According to ML-DFT-r2SCAN, cubic Bi17 Ga1 O36 Sc6 in F4̄3m has a shear modulus of elasticity of 34.1 GPa.